* NdGa2Al2 (space group I4/mmm): ML-DFT-r2SCAN resistivity at 300 K 21 μΩ cm
* a-Ti0.53B0.47O1.611N0.103: ML-r2SCAN with HSE06's shift (remark: a learned potential made the glass; this method failed a lab check) predicted Tauc gap 3.9 eV
* MgSe/InxGa1−xP (x = 0.9375) heterojunction, coherently strained to (110)-oriented GaAs: ML-HSE06 + SOC (remark: this method failed a lab check) electron barrier from the first layer into the second -0.5 eV
* Mg2BeCdHgIr2S8 (space group P-1): ML-DFT-r2SCAN mean lattice thermal conductivity with one isotope of each element at 300 K by the Boltzmann equation in r2SCAN 3 W/(m K)
* Si3As4 (space group Pnma), (100) facet: ML-DFT-r2SCAN surface energy 0.4 J/m²
* KEu2Cl6 (space group P-31m): ML-DFT-HSE06 predicted band gap 0.0 eV
* Hf3VIr4 (space group P2/c), (011) facet: ML-DFT-r2SCAN work function 3.9 eV
* NdZn9Ni12 (space group P-1): ML-r2SCAN+rVV10 bulk modulus 155 GPa